Surrogate-model predictions

Ag(111) [Fm-3m] covered by Sc3InN(111) [Pm-3m] was studied in surrogate r2SCAN+rVV10, where its interfacial work of separation equals 2.43 J m-2. Within surrogate r2SCAN+rVV10, RuB2(110) with an Os(0001) overlayer (remark: this method has passed no lab check, and failed one on pairs that react) is found to have an interfacial work of separation of 4.47 J m-2.